These calculated values have been blurred a little, so none is exact

Task: estimate the approximate HSE06 result for Hf on Ti moving with a neighbouring V_Ti, q = -4 in TiO2 (anatase) (remark: The r2SCAN search in 216 sites also met a path whose top is at only about 2.3 eV).
Answer: activation energy for migration (within the (1 0 -1) plane) 3.1 eV